Estimated by a model fitted to DFT

[ML-HSE06] cubic diamond (C), nearest-neighbour configuration of a single C vacancy and the Co_i defect (remark: shallow levels aren't counted): +1/0 level relative to the VBM = 0.63 eV
[ML-HSE06] beta-Si3N4, 1NN complex of one Ge atom in place of a host Si atom with substitutional Lu on the Si site (remark: shallow levels aren't counted): E(+1/0) − E_VBM = 0.2 eV
[estimated HSE06] wurtzite GaN, nearest-neighbour pair of a single Na atom replacing Ga and substitutional Mg on the Ga site (remark: shallow levels aren't counted): E(+1/0) − E_VBM = 0.12 eV
[ML-HSE06] alpha-quartz SiO2 (P3221), P on O's site next to interstitial O (remark: shallow levels aren't counted): transition level above valence band (+2/+1) = 1.05 eV
[ML-predicted HSE06] silicon, Ag_Si-Cl_i pair (remark: shallow levels aren't counted): transition level for +1/0 relative to the VBM = 0.38 eV
[surrogate HSE06] rutile GeO2, single H interstitial adjacent to an extra H atom between lattice sites (remark: shallow levels aren't counted): transition level above valence band (+2/0) = 3.52 eV
[ML-predicted HSE06] 4H-SiC, Te atom occupying a Si site next to interstitial C (remark: shallow levels aren't counted): E(+2/+1) − E_VBM = 1.01 eV
[surrogate HSE06] h-BN (P63/mmc), Na_B-H_i pair (remark: shallow levels aren't counted): position of the +1/0 level above the VBM = 0.63 eV
[ML-HSE06] SiGe, ordered as zinc blende (the real alloy is random), one Pt atom in place of a host Si atom with the Sb_Si substitutional defect as its nearest neighbour (remark: shallow levels aren't counted): +1/0 ionization level above the VBM = 0.35 eV
[surrogate HSE06] hafnon, HfSiO4, B occupying one Si site with the In_Si substitutional defect as its nearest neighbour (remark: shallow levels aren't counted): transition level above valence band (+1/0) = 0.58 eV
[ML-estimated HSE06] θ-Al2O3 (C2/m), C in place of one O atom paired with a vacancy on the O site (remark: shallow levels aren't counted): energy of the +2/+1 transition above the valence band top = 2.49 eV
[ML-HSE06] HfZrO4 (Pc), 1NN complex of the Zr vacancy with O at an interstitial site, an ordered alloy (remark: shallow levels aren't counted): transition level above valence band (+2/0) = 1.04 eV
[estimated HSE06] monoclinic ZrO2 (P21/c), I_O-Si_O pair (remark: shallow levels aren't counted): ε(+7/+5) referenced to the valence band edge = 2.13 eV
[ML-predicted HSE06] rutile TiO2 (P42/mnm), complex of C substituting for O and Mg at a Ti site (remark: shallow levels aren't counted): thermodynamic charge transition level (-3/-4) from the valence band = 2.86 eV
[ML-estimated HSE06] cubic Sc2O3 (Ia-3), Br_O-Si_Sc complex (remark: shallow levels aren't counted): E(+2/0) − E_VBM = 4.62 eV
[ML-HSE06] baddeleyite-type HfO2, S_O-Y_Hf complex (remark: shallow levels aren't counted): transition level above valence band (+3/+1) = 1.7 eV